Estimates for ideal, clean interfaces

Compound  Method  Remark  Result
Zn (0001)/RhSi (001) stack  ML-estimated r2SCAN+rVV10  this method has passed no lab check, and failed one on pairs that react  interfacial cleavage energy 1.82 J/m²
cubic ZnSe (110) covered by CsCl-type HoHg (100)  ML-estimated r2SCAN+rVV10  this method failed a lab check: work of separation  work of separation (WoS) 1.96 J/m²
rhombohedral CuRhO2 (10-14) covered by tetragonal SnO2 (101)  ML-estimated r2SCAN+rVV10  -  work of separation (WoS) 2.12 J/m²
Cmcm TiSi2(021) on Pm-3n Nb3Pt(110)  ML-estimated r2SCAN+rVV10  -  work of separation (WoS) 4.39 J/m²